bixbyite-type In2O3(110)/Ir(111) interface by ML-r2SCAN+rVV10 with HSE06 band edges → φ_Bn 0.1 eV
cubic ScCoPdZn (F-43m, no. 216) by ML-r2SCAN → G 50 GPa
amorphous Zr45Al36Nb19 oxide by ML-r2SCAN with HSE06's shift (remark: a learned potential made the glass; this method failed a lab check) → predicted optical band gap (Tauc) 4.5 eV
rhombohedral Hf6Fe3Ni3Rh2 (R-3m, no. 166) by ML-r2SCAN → predicted band gap 0.0 eV
trigonal BaMg2As2(0001)/SiO2(110) [I-42d] interface by ML-r2SCAN+rVV10 with HSE06 band edges → valence band offset of the film with respect to the substrate 4.5 eV
rhombohedral Na2ScInSi4O12 (R-3m, no. 166), at 300 K by ML-r2SCAN → lattice thermal conductivity without isotope scattering 4 W/mK
amorphous Zn49Si33Co18 oxide by ML-r2SCAN+rVV10 (remark: a learned potential made the glass) → Young's modulus 81 GPa
melt-quenched amorphous GaSnAlOx (Ga:Sn:Al = 65:18:17) by ML-r2SCAN+rVV10 (remark: a learned potential made the glass) → energy of formation ΔE_f -2.1 eV per atom